Machine-learning estimates (not calculations).

* interface between Ni3Sn4 and Si (110), with Ba segregated at the interface: ML-r2SCAN with HSE06 band edges (remark: this method failed a lab check) n-SBH 0.5 eV
* interface between ErBi and Si (110), with Pd segregated at the interface: ML-r2SCAN with HSE06 band edges (remark: this method failed a lab check; 4f levels left out) n-SBH 0.6 eV